# Values estimated by a neural network for materials that may not exist

- Ni4MnVSi2 (space group P4/mmm): ML-r²SCAN estimated band gap 0.00 eV